Predictions of a model fitted to DFT for materials that may not exist (not calculations).

Compound	Functional	Remark	Electron barrier [eV]
Ag (110)/PtS2 monolayer junction	ML-r2SCAN+rVV10 with HSE06 band edges	this method failed a lab check	0.8
Au (111)/WSi2N4 monolayer junction	ML-r2SCAN+rVV10 with HSE06 band edges	this method failed a lab check	1.6
monolayer Bi2Se3 on Mg(0001)	ML-r2SCAN+rVV10 with HSE06 band edges	this method failed a lab check	-0.9
TiC (100)/MoSi2N4 monolayer junction	ML-r2SCAN+rVV10 with HSE06 band edges	this method failed a lab check	0.8